Surrogate-model predictions

Crystal, Functional, Remark, Work of separation (WoS) [J/m^2]
cubic YB12(111)/cubic PrCd(100) junction, ML-estimated r2SCAN+rVV10, -, 3.66
hexagonal ScB2(11-20)/tetragonal Si3Ge(110) [diamond structure (100)] junction, ML-estimated r2SCAN+rVV10, this method failed a lab check: work of separation, 3.08
hexagonal MoP(10-10)/monoclinic CuAl(001) junction, ML-estimated r2SCAN+rVV10, -, 2.2
P63/mmc SrAgP(10-14) on P4/nmm BaHCl(101), ML-estimated r2SCAN+rVV10, -, 0.87